Rough figures, taken from calculations and perturbed at random.

The table lists the approximate r2SCAN+rVV10 with HSE06 band edges electron barrier from the lower sheet into the upper for a bilayer with MoTeSe on top of PtSeTe as about -0.69 eV.
Going by approximate r2SCAN (Ansatz, unrelaxed, spin orbit: False), the shift of the electron barrier for Sb_i in the a-Ti0.50Si0.50 layer of a contact to Si (site 1, coordination 4 Ti + 5 Si, sample 23) should be about -0.34 eV.
We report the approximate r2SCAN+rVV10 work of separation for a film of orthorhombic Cu2GeTe3(121) on tetragonal Sr4As2O(101) (remark: this method failed a lab check: work of separation) as 1.1 J/m².
For a system consisting of In0.5Ga0.5As on InP(001) with F incorporated interstitially at the interface (incorporated dose: 1.43x10^14 at/cm2), the approximate HSE06 partition energy (inside In0.5Ga0.5As less inside InP) is 0.02 eV.
The binding energy (positive if they attract) (between neutral defects) obtained with approximate HSE06 for the complex formed by hafnium substituting for silicon and hafnium substituting for silicon in low quartz (silica) is -0.3 eV.
